Ni3As4(PO4)6 [P-1]; ML-r²SCAN+U shifted to the HSE06 gap; photon energy hν at the 1 per micron onset of direct absorption: 5.22 eV
Rb2Na2OI2 [I4/mmm]; ML-r²SCAN+rVV10 shifted to the HSE06 gap; photon energy hν at the 1 per micron onset of direct absorption: 3.48 eV